Estimates, from a fitted model

Columns: ML-estimated bandgap [electron-volts]; ML-estimated highest zone-centre phonon frequency [cm-1]; ML-estimated formation enthalpy [eV/atom]
Sr₂.₈₂Ba₀.₁₈Bi₁.₀₆N₀.₉₇O₀.₀₅: 0.9, 305, -1.1
Pd₀.₁Pt₀.₉O₂: 1.2, 721, -0.56
KGaMo₂O₈: 4.0, 965, -2.1
Ag₃SCl₀.₆₅I₀.₃₅: 1.1, 311, -0.26
BN0.97O0.03: 5.9, 1309, -1.4
Cd₃.₆₈Zn₀.₃₂GeS₆Co₀.₀₀₅: 2.6, 388, -0.70
CsGa₂Au₀.₃Ag₀.₇Se₄: 1.8, 291, -0.8
AgPd₀.₉₄Ga₀.₀₆S₂: 1.1, 376, -0.27
Ba₂O₆ReSr: 0.9, 764, -2.7
Rb₀.₀₃Cs₁.₉₇Cd₃Te₄: 2.5, 167, -0.8
Ta₀.₅Hf₀.₀₇N₀.₉₃O₁.₅: 3.2, 1445, -1.7
Al₂Cd₀.₉Mg₀.₁Te₄: 2.3, 334, -0.61
La₂ZrSe₅: 1.1, 237, -2.0
Cs₂AgBi₀.₀₉Sc₀.₉₁Br₆ (Fm-3m, #225): 3.2, 226, -1.7
CrSb₄Te₈: 0.17, 187, -0.16
AgNa₃TiS₄: 2.2, 446, -1.2
Ce3Y9Ag2GeS21: 1.9, 385, -2.0
K₈CeO₆: 3.1, 409, -1.9
Eu₁.₈₃Ta₁₄.₉₄Re₀.₀₆O₃₂: 0.27, 793, -3.0
La₂CuPtO₆: 1.4, 647, -2.3
Al0.9Y0.1N: 5.1, 839, -1.6
K₃TlCl₆: 3.2, 279, -1.7
Hg0.4Be0.6Te: 1.5, 507, -0.30
Fe₂BiBO₆: 2.1, 1110, -1.8
Sr₂In₂B₄O₁₁: 4.7, 1356, -2.7
Li₀.₅₅Cu₁.₄₅ZnSnS₄: 1.7, 419, -0.71
K2TiTeO6: 2.9, 799, -2.2
SnH5CI2.38Br0.62N2: 1.7, 2863, -0.32
K0.75Na0.25F: 10.4, 250, -2.9
Al₀.₁₇Ga₁.₈₃O₃: 5.1, 787, -2.4
AsSe₀.₂S₀.₈: 2.0, 371, -0.16
Sn₀.₂Li₂Ge₀.₈Ga₂S₆ (Fdd2, #43): 3.4, 467, -1.0